Surrogate-model predictions for materials that may not exist (not calculations)

Within ML-r2SCAN+rVV10, cubic LaB₆(111) on a hexagonal Ti₂AlC(0001) substrate (remark: this method failed a lab check) is found to have a work of separation W_sep of 3.64 J m⁻².

rhombohedral Sb₂Te₃(0001) on an orthorhombic Ba₂SnO₄(010) substrate was studied in ML-r2SCAN+rVV10 (remark: this method failed a lab check), where its work of separation W_sep equals 0.42 J m⁻².